PtTe/cadmium telluride (110) metal-semiconductor junction by ML-DFT-r2SCAN → interfacial energy 0.55 J/m^2
Sr5Si3/Ga2AsP(110) metal-semiconductor junction by ML-DFT-r2SCAN → interfacial energy -0.50 J/m^2
titanium nitride/InGaAs2(110) metal-semiconductor junction by ML-DFT-r2SCAN → interfacial energy 1.82 J/m^2
strontium/β-Ga2O3(001) metal-semiconductor junction by ML-DFT-r2SCAN → interfacial energy -4.67 J/m^2
Ti5Ge3/silicon(001) metal-semiconductor junction, with interfacial Ga by ML-DFT-r2SCAN → interfacial energy 0.73 J/m^2
PdIn/zinc oxide (000-1) metal-semiconductor junction by ML-DFT-r2SCAN → interfacial energy 1.12 J/m^2
erbium/β-Ga2O3(100) metal-semiconductor junction by ML-DFT-r2SCAN → interfacial energy -6.94 J/m^2
TaMoN/silicon(111) metal-semiconductor junction, with interfacial Te by ML-DFT-r2SCAN → interfacial energy 0.63 J/m^2